Estimates, from a fitted model

For each compound: ML-estimated volume per atom [Å³]; ML-estimated formation enthalpy [eV/atom]
KTlBi3Se3Cl7 is 28.7, -0.96
Ta16Cu9H12O2 is 10.92, -0.26
TaFeF6 is 15.32, -3.02
YbPb4Au is 27.4, -0.31
SrCl2(H2Se)2 is 19.15, -0.98
LiDyS2H2O9 is 11.44, -2.07
Yb5Ge2O12 is 12.89, -3.24
CuGe2Ti is 15.12, -0.39
RbGaBV2HO9 is 12.80, -2.30
RbTl6GaPb3Cl22 is 30.0, -1.16
BiGaSe3 is 27.2, -0.52
YbFe2 is 16.15, -0.09
CaSr3Al2O9 is 12.68, -2.96
Hf2TlSi is 19.88, -0.54
LiTlBr4 is 31.3, -0.97
La3ErNiS7 is 22.2, -2.09
K3Ga3Ge7Te20 is 33.1, -0.38
Y2Fe4CuO10 is 11.63, -2.31
Rb3NaPb4 is 40.6, -0.30
Ge0.97Ti0.02Bi0.02Te0.9S0.1 is 26.9, -0.21
OsC is 10.20, 0.12
BeKAsO4 is 13.60, -2.24
I4/mmm RbRh2As2 is 22.1, -0.65
Fe2P3C3H6O9 is 10.93, -1.32
CuP2.8As1.2O11 is 11.94, -1.95
KSn2P3 is 27.0, -0.31
SrZnSiO4 is 13.59, -2.95
O10H30I7P3Pb2 is 15.41, -0.71
LaP4H4NCl8O8 is 18.61, -1.72
Pbca K2AgClO5 is 16.48, -0.85
LiCa3Ru4O12 is 11.37, -1.95
Sm4O7 is 14.75, -3.67